Estimates, from a fitted model

# ML-estimated band-gap energy [electron volts]; ML-estimated thermal conductivity κ [W/(m K)]; ML-estimated Debye temperature [kelvins]; ML-estimated bulk modulus B [GPa]; ML-estimated volume per atom [Å³]
Co0.9Mg0.1F2 | 5.26 4.0 440 102 11.60
TeP24O41 | 5.16 3.5 310 18.0 15.14
Tl0.126Cu0.294Bi2Se3 | 0.65 0.60 160 39.9 28.0
Mg3BeTe4 [I-42m] | 3.31 4.7 220 44.1 29.8
Cd7GeSe5Br | 1.43 1.0 180 44.8 27.1
SnIn2Ag2Se6 | 1.30 0.61 170 32.9 26.6
Sc6Cd2Te11 | 0.73 1.4 200 45.9 29.9
PbCl0.45Te0.0105Se0.3395S0.2 | 1.07 0.53 160 39.7 28.1
K2Tl3Sb3S7 | 1.88 0.70 150 19.5 28.0
Eu6NiClO9 | 2.24 3.6 350 132 14.42
Zr2O0.1S0.9N2 | 2.93 10 500 170 14.22
AgS4TiY | 1.03 0.9 270 76 21.3
LuGaSeO2 | 2.55 5.0 310 108 15.86
Ba2AgGe3 | 0.33 1.1 230 48.1 27.8
CSi4 [P-1] | 1.13 49 750 129 15.42
Te6I2O11 | 2.98 1.7 210 36.8 17.90
Cd2ZnS3 | 2.72 5.6 250 65 23.2
YMg2VN4 | 2.44 7.0 560 118 12.95
Cs0.75H2K0.25N | 3.11 1.3 200 15.7 16.28
LiCdBi | 0.06 2.5 190 39.4 25.6
EuPrAgS3 | 1.84 1.1 250 56 23.7
CsLaGeSe4 | 2.54 0.73 160 19.5 32.1
GeLi3NaS4 | 3.44 1.8 330 32.8 19.68
K2Cd3Sn2S8 | 2.49 1.0 190 23.1 27.0